Predictions of a model fitted to DFT for real and hypothetical materials:

BP in #186, H at an interstitial site, growth conditions giving the lowest defect formation energy
functional: ML-r2SCAN with HSE06 band edges
remark: further charges may be stable
formation energy with the Fermi level at midgap: 3.32 eV

ScAlO3 in C2/m, Si on Al's site, in the growth that favours it most
functional: ML-r2SCAN with HSE06 band edges
remark: further charges may be stable
formation energy with the Fermi level at midgap: -0.80 eV

WS2 in #194, vanadium substituting for W, growth conditions giving the lowest defect formation energy
functional: ML-r2SCAN+rVV10 with HSE06 band edges
remark: further charges may be stable
formation energy with the Fermi level at midgap: -0.40 eV

Sn3Sb4 in #215, C substituting for Sb, growth conditions giving the lowest defect formation energy
functional: ML-r2SCAN+rVV10 with HSE06 band edges
remark: further charges may be stable
formation energy with the Fermi level at midgap: 3.14 eV

TiIn2O5 in #62, Mg substituting for In, growth conditions giving the lowest defect formation energy
functional: ML-r2SCAN with HSE06 band edges
remark: further charges may be stable
formation energy with the Fermi level at midgap: 1.19 eV

ZnSiAs2 in I-42d, interstitial H, in the growth that favours it most
functional: ML-r2SCAN with HSE06 band edges
remark: further charges may be stable
formation energy with the Fermi level at midgap: 1.86 eV

RuSbAs in #14, As-site vacancy, growth conditions giving the lowest defect formation energy
functional: ML-r2SCAN with HSE06 band edges
remark: further charges may be stable
formation energy with the Fermi level at midgap: 2.44 eV

Mg4ZnO5 in R3m, F on O's site
functional: an ML model of the study of a defect (r2SCAN+rVV10, against HSE06's band edges)
remark: further charges may be stable
E_form (mid-gap Fermi level, growth conditions favoring the defect): -0.12 eV

Ge2ON2 in #36, O self-interstitial, growth conditions giving the lowest defect formation energy
functional: ML-r2SCAN with HSE06 band edges
remark: further charges may be stable
formation energy with the Fermi level at midgap: 3.73 eV

CaMgC2O6 in #148, La substituting for Ca, growth conditions giving the lowest defect formation energy
functional: ML-r2SCAN with HSE06 band edges
remark: further charges may be stable
formation energy with the Fermi level at midgap: 0.68 eV

TiSnCa2Si2O10 in #2, Si-site vacancy, growth conditions giving the lowest defect formation energy
functional: ML-r2SCAN with HSE06 band edges
remark: further charges may be stable
formation energy with the Fermi level at midgap: 5.36 eV

SnMgCa3Te5 in #186, Sn-site vacancy, growth conditions giving the lowest defect formation energy
functional: ML-r2SCAN with HSE06 band edges
remark: further charges may be stable
formation energy with the Fermi level at midgap: -0.41 eV

NbS3 in #14, Se substituting for S, growth conditions giving the lowest defect formation energy
functional: ML-r2SCAN+rVV10 with HSE06 band edges
remark: further charges may be stable
formation energy with the Fermi level at midgap: 0.18 eV

BaSrZn2O2Se2 in P3m1, Ga on Sr's site, in the growth that favours it most
functional: ML-r2SCAN with HSE06 band edges
remark: further charges may be stable
formation energy with the Fermi level at midgap: 1.77 eV

In2Sr2O5 in #12, Li substituting for Sr, growth conditions giving the lowest defect formation energy
functional: ML-r2SCAN with HSE06 band edges
remark: further charges may be stable
formation energy with the Fermi level at midgap: 0.92 eV

ZnO in #225, Ga at an interstitial site
functional: an ML model of the study of a defect (r2SCAN, against HSE06's band edges)
remark: further charges may be stable
E_form (mid-gap Fermi level, growth conditions favoring the defect): 2.02 eV

Ta3N5 in Cmcm, interstitial Ag
functional: an ML model of the study of a defect (r2SCAN, against HSE06's band edges)
remark: further charges may be stable
E_form (mid-gap Fermi level, growth conditions favoring the defect): 1.62 eV

Ga3Ce2YSe6 in #12, Y-site vacancy, growth conditions giving the lowest defect formation energy
functional: ML-r2SCAN+rVV10 with HSE06 band edges
remark: further charges may be stable
formation energy with the Fermi level at midgap: -0.24 eV

Si in #63, Sb at a substitutional site, growth conditions giving the lowest defect formation energy
functional: ML-r2SCAN with HSE06 band edges
remark: further charges may be stable
formation energy with the Fermi level at midgap: 0.66 eV

InN in Fm-3m, Ta on N's site
functional: an ML model of the study of a defect (r2SCAN, against HSE06's band edges)
remark: further charges may be stable
E_form (mid-gap Fermi level, growth conditions favoring the defect): 4.01 eV

CuYTe2 in #10, Cu antisite on the Y site, growth conditions giving the lowest defect formation energy
functional: ML-r2SCAN with HSE06 band edges
remark: further charges may be stable
formation energy with the Fermi level at midgap: 0.78 eV

BeMgS2 in #156, Mg-site vacancy, growth conditions giving the lowest defect formation energy
functional: ML-r2SCAN+rVV10 with HSE06 band edges
remark: further charges may be stable
formation energy with the Fermi level at midgap: 0.87 eV

In2TeS4 in I4/m, I on Te's site
functional: an ML model of the study of a defect (r2SCAN+rVV10, against HSE06's band edges)
remark: further charges may be stable
E_form (mid-gap Fermi level, growth conditions favoring the defect): 1.15 eV

In2S3 in #62, As substituting for S, growth conditions giving the lowest defect formation energy
functional: ML-r2SCAN+rVV10 with HSE06 band edges
remark: further charges may be stable
formation energy with the Fermi level at midgap: 0.96 eV